According to ML-PBEsol, a (201) slab of ThP12 (space group Pmmm) has a surface energy of 0.4 J/m².